ML estimates.

[ML-HSE06+D3] Sr₃ZrPdSe₂S₂ (P2₁/m): static relative permittivity = 16.5
[ML-DD-RSH-CAM] Ca11InSb9 (Iba2), Mg on In's site (remark: further charges may be stable): (0/-) acceptor level above the valence band = 0.00 eV
[ML-r2SCAN, averaged at 300 K, over all directions] Zn2SnGeP4 (I-4): mean hole effective mass m_h* = 0.42 mₑ
[ML-r2SCAN] Sr₂CuF₆ (P2₁): compression modulus = 60 GPa
[ML-r2SCAN+U+rVV10] Hf₂V₃Cd₂Cl₁₇ (Fmm2): m_h = 22.9 mₑ
[ML-r2SCAN] Ti–Ta–O glass (16.4 at.% Ti, 14.5 at.% Ta and 69.1 at.% O) (remark: a learned potential made the glass): static dielectric constant ε_0 = 24.2
[ML-r2SCAN] Zn4SnSe4S (C2/m): r2SCAN electronic dielectric constant = 7.72
[ML-r2SCAN on a learned potential's paths] NbSe2 (P6/mmm), Se migration by the vacancy mechanism, path: the easiest: migration energy barrier = 1.17 eV
[ML-r2SCAN+rVV10] GeAsTe glass (atomic ratio Ge:As:Te = 43:19:38) (remark: a learned potential made the glass): ρ = 5.35 g/cc
[ML-r2SCAN] Na₃PtAg₂Sn₃ (C2/m), (201̄) face: electron work function = 3.04 eV
[ML-r2SCAN] Sr₃Bi₂Sn₂ (Immm): plasma frequency = 2.93 eV
[ML-r2SCAN] Ag3Sb on Ge(001): interface energy per unit area = 0.60 J m⁻²
[ML-HSE06] AgAlTeSe (I2₁2₁2₁), O atom occupying a Te lattice site (remark: further charges may be stable): (0/-) acceptor level above the valence band = 1.66 eV
[ML-r2SCAN+U+rVV10] CsV₂CrI₂Cl₆ (Amm2): ΔE_f = -1.46 eV atom⁻¹
[ML-r2SCAN] La₂PdPt₃Si₄ (P4̄m2): compression modulus = 149 GPa
[ML-HSE06 + SOC] AlGaSb (Al content 75%)–AlAs heterointerface, coherently strained to (001)-oriented InP (remark: this method failed a lab check): ΔE_c (AlAs relative to Al₀.₇₅Ga₀.₂₅Sb) = -0.29 eV
[ML-r2SCAN+rVV10] Mn₂PdTe₆ (P3̄1m): ΔE_f = -0.36 eV atom⁻¹
[ML-r2SCAN with HSE06 band edges] Mo2N on GaN(0001) (remark: this method failed a lab check): φ_Bn = 1.02 eV
[ML-r2SCAN+rVV10 with HSE06 band edges] Ba₄Bi₂O (I4/mmm), Pm atom occupying a Ba lattice site (remark: further charges may be stable; 4f levels left out): (+/0) donor level above the valence band = 1.06 eV
[ML-r2SCAN+rVV10] pyrochlore In₂Mn₂O₇, (110) face: E_vac − E_VBM = 6.05 eV
[ML-r2SCAN] MnCuGe (I4/mmm): elastic shear modulus = 45.5 GPa
[ML-r2SCAN, quasi-harmonic to first order] aluminum antimonate (AlSbO₄) (Pmmn): direction-averaged linear expansion coefficient α_L(300 K) computed with the r2SCAN functional = 4.7 ppm/K
[ML-r2SCAN+rVV10] BiO(O₃) (Pmn2₁): compression modulus = 50.4 GPa
[ML-r2SCAN+rVV10 with HSE06 band edges] Rh(111)/Ca-terminated CaZrO₃(010) stack: φ_Bn = 2.37 eV